This document contains no calculations or measurements, only machine-learned estimates of what each named method would give. Some random noise has been added.

The entry for delafossite-type PtCoO2(01-12) covered first with F at a coverage of 0.17 ML and then with Ir(111) (remark: this method has passed no lab check, and failed one on pairs that react) records the ML-estimated r2SCAN+rVV10 separation energy per unit area (after relaxation, impurity kept on the side that minimizes the energy) as 2.1 J/m².
If you need the segregation energy (energy change on moving the dopant from inside the semiconductor to its most stable interface site) for YC2 (relaxed from COD 1532420) on Si(110) with a single Al interstitial at the interface (remark: an idealized interface), ML-estimated r2SCAN gives -2.5 eV.
With ML-estimated r2SCAN, the segregation energy per dopant atom for N on a host lattice site sitting between the NbPt2 (relaxed from COD 1523673) film and the Si(111) surface (remark: an idealized interface) is -2.66 eV.
The ML-estimated r2SCAN number for the work of separation of an interface holding 1.9 atoms/nm² of Cr between Cd(0001) and V-ended aluminium diboride-type VB2(0001) (remark: not checked against measurements) is 2.5 J/m2.
ML-estimated HSE06 | the Cu-on-Hf substitution and a vacant Zr site on neighbouring sites in Hf0.5Zr0.5O2 in hafnia's polar orthorhombic form, with Hf and Zr in alternate (001) planes | pairing energy (isolated neutral defects minus neutral pair, positive if bound) | about -0.3 eV
With ML-estimated HSE06, the pair binding energy (energy of the isolated neutral defects minus that of the neutral pair) for C at a site normally held by S immediately neighbouring the In-on-Zn substitution in ZnS is 4.2 eV.
Note that the ML-estimated r2SCAN best-site segregation energy for In at a site normally held by Si placed at the GdSi-on-Si(110) interface (remark: an idealized interface) is -1.32 eV.
Using ML-estimated HSE06, we find that the stepwise interstitial binding energy for a cluster of one As substituted next to a vacancy in silicon after capturing an extra S atom between lattice sites (remark: all defects neutral) is 4.8 eV.
For the solute segregation energy (energy with the dopant at its preferred interface site less that with it in the semiconductor) for the Ge_Si substitutional defect at the interface that Si(001) forms with Sc5Sn3 (relaxed from COD 8104090) (remark: an idealized interface), the ML-estimated r2SCAN value is about 0.12 eV.
